Task: estimate the ML-r²SCAN result for amorphous 79TiO2·21BaO (remark: a learned potential made the glass).
Answer: total dielectric constant (electronic + ionic) 24.3

Q: What does ML-r²SCAN give for a-Si17B35N18H30 (at.%, 2.261 g/cm3) (remark: a learned potential made the glass)?
A: The total dielectric constant (electronic + ionic) is 10.6.

Task: estimate the ML-r²SCAN result for amorphous Ni74Li18B8 oxide (remark: a learned potential made the glass).
Answer: total dielectric constant (electronic + ionic) 11.0

Task: estimate the ML-r²SCAN result for amorphous Hf96Zr4 oxynitride with 46% N (remark: a learned potential made the glass).
Answer: total dielectric constant (electronic + ionic) 25.0

Task: estimate the ML-r²SCAN result for a-Zr49Te51 (remark: a learned potential made the glass).
Answer: total dielectric constant (electronic + ionic) 18.9

Q: What does ML-r²SCAN give for a-Ga21Ge29Se50 (remark: a learned potential made the glass)?
A: The total dielectric constant (electronic + ionic) is 17.1.

Q: What does ML-r²SCAN give for amorphous Sr58Al22Zr13Co7 oxynitride with 28% N (remark: a learned potential made the glass)?
A: The total dielectric constant (electronic + ionic) is 14.5.

Q: What does ML-r²SCAN give for amorphous C43Si29B19N9 at 2.914 g/cm³ (remark: a learned potential made the glass)?
A: The total dielectric constant (electronic + ionic) is 12.7.